Values estimated by a neural network for materials that may not exist (not first-principles results):

We ran ML-r2SCAN+rVV10 shifted to the HSE06 gap on Cs2PdI4 (P4/mmm) and found that its index of refraction at 589 nm for light polarized perpendicular to the c-axis is 2.09.

We ran ML-r2SCAN+U on Ba6YFe22Bi3O45 (Pm) and found that its μ$_{0M}$ is 0.003 T.

When ZrTaCS$_{2}$ (P3m1, No. 156) is calculated with ML-r2SCAN+rVV10, the σ$_{abs}$/V for a small spherical nanoparticle in water at λ = 400–700 nm is 9.2 μm²/μm³.

We ran ML-r²SCAN on Co$_{4}$BeZrGe$_{2}$ (Amm2, No. 38) and found that its magnitude of the spin polarisation of the Fermi-level density of states is 0.1 %.